Crystal & Symmetry & Method & Electron polaron binding [meV] \\
\hline
BaMgO6Sn2 & P4/mmm & ML-r2SCAN meta-GGA & 93 \\
MnO3Tl2 & Pnma & ML-r2SCAN meta-GGA & 56 \\
O41RuSm6Te9Y2 & Pc & ML-r2SCAN meta-GGA & 217 \\
HfTi2O6 & Cm & ML-r2SCAN meta-GGA & 331 \\
Ba2Bi2O5 & P21/m & ML-r2SCAN meta-GGA & 118 \\
EuLaMoO6 & P312 & ML-r2SCAN meta-GGA & 257 \\
Ag2Ga2LaO8S2Sb3 & P-1 & ML-r2SCAN meta-GGA & 90 \\
LuY3S6 & P21/m & ML-r²SCAN+rVV10 and r²SCAN & 59 \\
CdCu2P4Si & I-42m & ML-r2SCAN meta-GGA & 3 \\
Be3CsF9Zn & P-6c2 & ML-r2SCAN meta-GGA & 229 \\
SrSc2O4 (strontium scandate) & P21/m & ML-r2SCAN meta-GGA & 216 \\
Sm2Tm4Ge5B2O22 & P1 & ML-r2SCAN meta-GGA & 136 \\
MgO9Sb2Sr3 & P-3m1 & ML-r2SCAN meta-GGA & 115 \\
CsLa2O5Sb & Pnma & ML-r2SCAN meta-GGA & 219 \\
As2CsO8Ta & C2/m & ML-r2SCAN meta-GGA & 255 \\
BiCaFSe2 & P-1 & ML-r²SCAN+rVV10 and r²SCAN & 34 \\
CaO4Tm2 & P21/m & ML-r2SCAN meta-GGA & 184 \\
ClCs3Nd2O13W3 & Cmm2 & ML-r2SCAN meta-GGA & 251 \\
Al2O7Sn2 & Fd-3m & ML-r2SCAN meta-GGA & 114 \\
LiMgN (lithium magnesium nitride) & F-43m & ML-r2SCAN meta-GGA & 79 \\
AsGa7O12 & P-1 & ML-r2SCAN meta-GGA & 133 \\
CuH10C10P2O2I & C2 & ML-r²SCAN+rVV10 and r²SCAN & 49 \\
NdOBr (neodymium oxybromide) & P4/nmm & ML-r2SCAN meta-GGA & 105 \\
Sr2B2O5 (strontium pyroborate) & P-1 & ML-r2SCAN meta-GGA & 167 \\
AsPSnZn & I212121 & ML-r²SCAN+rVV10 and r²SCAN & 3 \\
Ba(IO3)2 & P-3 & ML-r2SCAN meta-GGA & 174 \\
O7Sc2Sn2 & Fd-3m & ML-r2SCAN meta-GGA & 151 \\
K2B2O7 & C2/c & ML-r2SCAN meta-GGA & 302 \\
ZnP2O6 (zinc metaphosphate) & C2/c & ML-r2SCAN meta-GGA & 165 \\
Ca2RaSb2 & R-3m & ML-r²SCAN+rVV10 and r²SCAN & 24 \\
CaO7OsPtRa & P1 & ML-r2SCAN meta-GGA & 161 \\
ordered BeTe0.5Se0.5 & P-4m2 & ML-r2SCAN meta-GGA & 19 \\